Sn2SF2 (space group C2/m) | ML-r²SCAN with spin–orbit coupling | SOC-corrected r2SCAN band gap: 1.74 eV
Rb2TlBr5 (space group P1, No. 1) | ML-r²SCAN+rVV10 shifted to the HSE06 gap | lowest photon energy with direct absorption coefficient α_dir ≥ 1 μm⁻¹: 2.60 eV
Ca2LaRuO6 (space group P21/c) | ML-DFT (r2SCAN) | estimated logarithmic volume derivative of the minimum direct bandgap: 0.84 eV
Zn4AuSi (space group Imma, No. 74) | ML-DFT (r2SCAN) | small-sphere absorption in water over the 400–700 nm range: 10.9 μm²/μm³
WO2(TaO3)2 (space group P21/c), (11-1) surface, from the bulk band edges | ML-r²SCAN+rVV10 | EA: 6.04 eV
LiCa2NS (space group P4/mmm, No. 123) | ML-r²SCAN with spin–orbit coupling | SOC-corrected r2SCAN band gap: 1.13 eV
Nb2Au9Sn (space group P4/mmm, No. 123) | ML-DFT (r2SCAN) | imaginary part of the dielectric constant at a wavelength of 633 nm: 19.9
Ti2Al5 (space group P4/mbm) | ML-DFT (r2SCAN) | DOS at E_F: 0.456 per eV per atom